Estimated by a model fitted to DFT

CoPt(101)/SrF<sub>2</sub>(111) stack / ML-r²SCAN+rVV10 (remark: this method failed a lab check: work of separation) / work of separation 0.48 J/m²
MgGeN<sub>2</sub>(010)/Cu<sub>3</sub>NbS<sub>4</sub>(110) stack / ML-r²SCAN+rVV10 / work of separation 0.93 J/m²
Mo<sub>3</sub>B<sub>2</sub>(201)/YSe(100) stack / ML-r²SCAN+rVV10 / work of separation 1.98 J/m²
Al(111)/TiSi(001) stack / ML-r²SCAN+rVV10 / work of separation 2.36 J/m²
PtIn<sub>2</sub>(110)/YbSi<sub>2</sub>(10-11) stack / ML-r²SCAN+rVV10 / work of separation 1.68 J/m²
PdHg(101)/Ag<sub>2</sub>F(10-10) stack / ML-r²SCAN+rVV10 / work of separation 1.38 J/m²
P63/mmc InGaO3(11-20) on F-43m LiAlSi(100) / ML-r²SCAN+rVV10 / work of separation 2.9 J/m²
InF<sub>3</sub>(10-11)/GeAsSe(001) stack / ML-r²SCAN+rVV10 / work of separation 0.33 J/m²
Ru(0001)/LaMg(111) stack / ML-r²SCAN+rVV10 / work of separation 3.14 J/m²
ZnSiAs<sub>2</sub>(110)/La<sub>2</sub>Zr<sub>2</sub>O<sub>7</sub>(110) stack / ML-r²SCAN+rVV10 / work of separation 0.86 J/m²
SrHfO<sub>3</sub>(001)/Ge(110) stack / ML-r²SCAN+rVV10 / work of separation 1.37 J/m²
TaN(11-20) (P-6m2)/V<sub>3</sub>Sb(100) stack / ML-r²SCAN+rVV10 / work of separation 4.6 J/m²
Ti<sub>5</sub>Te<sub>4</sub>(100)/BaF<sub>2</sub>(110) stack / ML-r²SCAN+rVV10 (remark: this method failed a lab check: work of separation) / work of separation 0.16 J/m²
Pd<sub>3</sub>Sn(100)/SrTl(100) stack / ML-r²SCAN+rVV10 / work of separation 3.02 J/m²
LaTe(100)/BaPd(010) stack / ML-r²SCAN+rVV10 / work of separation 0.77 J/m²
Co<sub>2</sub>Si(001)/LaPt<sub>2</sub>(111) stack / ML-r²SCAN+rVV10 / work of separation 3.28 J/m²
Bi<sub>3</sub>Se<sub>4</sub>(0001)/Na<sub>3</sub>OCl(100) stack / ML-r²SCAN+rVV10 (remark: this method failed a lab check: work of separation) / work of separation 0.36 J/m²
VIr<sub>3</sub>(111)/Lu(0001) stack / ML-r²SCAN+rVV10 / work of separation 4.58 J/m²
Pbam Y4C5(110) on Pnma ZrPtGe(100) / ML-r²SCAN+rVV10 / work of separation 2.72 J/m²
NbAs(101)/Hf<sub>3</sub>Ge<sub>2</sub>(111) stack / ML-r²SCAN+rVV10 / work of separation 3.44 J/m²
LaCuO<sub>3</sub>(10-14)/GeSe(001) stack / ML-r²SCAN+rVV10 (remark: this method failed a lab check: work of separation) / work of separation 1.44 J/m²
Co<sub>2</sub>B(101)/Ge(111) stack / ML-r²SCAN+rVV10 (remark: this method failed a lab check: work of separation) / work of separation 2.68 J/m²
Ta<sub>6</sub>S(001)/RbSmO<sub>2</sub>(10-14) stack / ML-r²SCAN+rVV10 (remark: this method failed a lab check: work of separation) / work of separation 1.51 J/m²
Ta<sub>3</sub>B<sub>2</sub>(110)/Gd<sub>2</sub>BiO<sub>2</sub>(103) stack / ML-r²SCAN+rVV10 / work of separation 2.69 J/m²
Al(110)/Tm(0001) stack / ML-r²SCAN+rVV10 / work of separation 2.71 J/m²
Fm-3m MnO(100) on I4/mmm Ba2HfS4(001) / ML-r²SCAN+rVV10 / work of separation 0.69 J/m²
MgCu<sub>2</sub>(111)/TiSi<sub>2</sub>(010) (Fddd) stack / ML-r²SCAN+rVV10 / work of separation 3.31 J/m²
Cu(111)/hexagonal GaN(10-10) stack / ML-r²SCAN+rVV10 (remark: this method failed a lab check: work of separation) / work of separation 1.99 J/m²
Co<sub>2</sub>B(110)/CoPt(101) stack / ML-r²SCAN+rVV10 / work of separation 3.83 J/m²
HfW<sub>2</sub>(100)/Cu<sub>3</sub>VSe<sub>4</sub>(100) stack / ML-r²SCAN+rVV10 (remark: this method failed a lab check: work of separation) / work of separation 2.4 J/m²
I4/mcm Ta2Ni(211) on R-3m RbSmO2(10-14) / ML-r²SCAN+rVV10 (remark: this method failed a lab check: work of separation) / work of separation 1.54 J/m²
Fe(100)/Pt<sub>2</sub>Si<sub>3</sub>(10-10) stack / ML-r²SCAN+rVV10 / work of separation 3.9 J/m²